Calculated results with some random noise added

When the C_O-Y_Hf pair in Hf0.5Zr0.5O2 in hafnia's polar orthorhombic form, with Hf and Zr in alternate (001) planes is calculated with approximate HSE06, the charge-conserving binding energy for C_O(-1) + Y_Hf(-1) → C_O–Y_Hf(-2) is -0.27 eV.

We ran approximate HSE06 on the H_i defect in the first coordination shell of Y substituting for Al in α-Al2O3 and found that its binding energy (positive if they attract) (Fermi level at the valence band's top) is -0.31 eV.